Surrogate-model predictions

crystal  method  remark  W_sep [J/m2]
film of Nb (100) on YB12 (100)  ML-r²SCAN+rVV10  -  5.02
film of Rh2P (111) on TiGe2 (010)  ML-r²SCAN+rVV10  -  2.41
P63/mmc Lu(0001) on R32 Ni3S2(21-31)  ML-r²SCAN+rVV10  -  3.43
film of YCu5 (0001) on CoGa (110)  ML-r²SCAN+rVV10  -  3.3
film of LaOF (101) on AlP (110)  ML-r²SCAN+rVV10  -  1.15
Pm-3m ScPd3(110) on Pm-3m YB6(110)  ML-r²SCAN+rVV10  -  4.47
film of SmRh (111) on PrCd (111)  ML-r²SCAN+rVV10  -  2.8
Bi (0001) deposited on HfO2 (100) (polar orthorhombic hafnia type)  ML-r²SCAN+rVV10  this method failed a lab check: a work of adhesion's change between two substrates  0.38
film of Nb3Pt (110) on SrTl (110)  ML-r²SCAN+rVV10  -  2.49
film of CuSbS2 (001) on FeSe2 (101)  ML-r²SCAN+rVV10  -  0.44
Fd-3m LaRu2(111) on Fm-3m YP(100)  ML-r²SCAN+rVV10  -  1.58
film of W2C (010) on YSi (111)  ML-r²SCAN+rVV10  -  3.52
film of WC (10-10) on AlGaAs2 (100) [zincblende (110)]  ML-r²SCAN+rVV10  this method failed a lab check: work of separation  2
film of rhombohedral LaAlO3 (10-14) on Rb3AuO (100)  ML-r²SCAN+rVV10  -  0.88
film of SrSe (100) on FeAs2 (101)  ML-r²SCAN+rVV10  -  0.76
P4/mmm CoPt(001) on I4/mmm Y2BiO2(101)  ML-r²SCAN+rVV10  -  2.07
film of YbIn (110) on MoC (10-11)  ML-r²SCAN+rVV10  -  2.6
P21/m TaSe3(001) on Pcca BiGaO3(010)  ML-r²SCAN+rVV10  this method failed a lab check: work of separation  0.32
P4/mmm FePt(100) on Fm-3m Pt(111)  ML-r²SCAN+rVV10  -  4.6
film of ScAl3 (111) on Ba3P2O8 (0001)  ML-r²SCAN+rVV10  this method failed a lab check: work of separation  0.58
film of Ti2O3 (01-12) on FeP2 (001)  ML-r²SCAN+rVV10  this method failed a lab check: work of separation  2.49
film of Ag (110) on Fe3Al2Si4 (021)  ML-r²SCAN+rVV10  -  2.11
film of NbPd3 (001) on Ti2O (0001)  ML-r²SCAN+rVV10  -  5.11
film of TlBr (110) on Tb2O2Te (103)  ML-r²SCAN+rVV10  -  0.67